Values estimated by a neural network for known or invented materials:

- amorphous SiO₂/HfO₂ with a dipole layer of B oxide (3.6×10¹⁴ cations/cm²): ML-DFT-r2SCAN (remark: a learned potential made the glass; this method failed a lab check; the HfO2 is largely crystalline) ΔVT -0.140 V
- amorphous SiO2/HfO2 with an oxide layer of 75% La and 25% V: ML-DFT-r2SCAN (remark: a learned potential made the glass; this method failed a lab check; the HfO2 is largely crystalline) ΔVT -0.502 V
- amorphous SiO2/HfO2 with an oxide layer of 75% Tl and 25% Tb: ML-DFT-r2SCAN (remark: a learned potential made the glass; this method failed a lab check; the HfO2 is largely crystalline) ΔVT -1.000 V
- amorphous SiO2/HfO2 with an oxide layer of 75% P and 25% Be: ML-DFT-r2SCAN (remark: a learned potential made the glass; this method failed a lab check; the HfO2 is largely crystalline) ΔVT -0.312 V
- amorphous SiO2/HfO2 with an oxide layer of 75% Cs and 25% Mo: ML-DFT-r2SCAN (remark: a learned potential made the glass; this method failed a lab check; the HfO2 is largely crystalline) ΔVT -1.741 V
- amorphous SiO2/HfO2 with an oxide layer of 50% Ho and 50% W: ML-DFT-r2SCAN (remark: a learned potential made the glass; this method failed a lab check; the HfO2 is largely crystalline) ΔVT -0.187 V
- a-SiO₂/(La,Sr)Ox/a-HfO₂ (La:Sr = 75:25 in the interlayer): ML-DFT-r2SCAN (remark: a learned potential made the glass; this method failed a lab check; the HfO2 is largely crystalline) ΔVT -0.815 V
- a-SiO₂/(Ca,La)Ox/a-HfO₂ (Ca:La = 50:50 in the interlayer): ML-DFT-r2SCAN (remark: a learned potential made the glass; this method failed a lab check; the HfO2 is largely crystalline) ΔVT -0.789 V